These calculated values have been blurred a little, so none is exact.

In the approximate r2SCAN (VASP, unrelaxed) description of a-Ni₀.₅₀(Si,Ge)0.50/Si₀.₅Ge₀.₅ (contact sample 3, dopant: P on Ge, plane 3, site 2, NN: 3 Ge, 1 Si), the shift of the electron barrier is -0.79 eV.
Density functional theory with approximate r2SCAN+rVV10 puts the work of separation for cubic LiCl(100)/tetragonal Zr₃GeO₈(001) at 0.9 J/m².
Note that the approximate r2SCAN with hybrid band edges hole barrier for the Mg₀.₉Hf₀.₁O₁.₁/GaN insulator-semiconductor interface (remark: a learned potential made the glass) is 2.08 eV.
In approximate HSE06, the transition level above valence band (+2/+1) associated with the Ge-Mn pair (Ge(Ga)–Mn(Ga)) in gallium nitride is 0.9 eV.
With approximate r2SCAN, the metastable transition level above valence band (-1/-2) for the F-P pair (F(O)–P(Si)) in α-quartz silica (P3₂21, #154) is 5.05 eV.
With exchange and correlation described by approximate HSE06, the metastable transition level below conduction band (-2/-3) for Hf on Zr's site next to a vacancy of Zr in monoclinic ZrO2 (P21/c) (remark: Hf_Zr–v_Zr can rearrange into a lower defect) is about 3.04 eV.
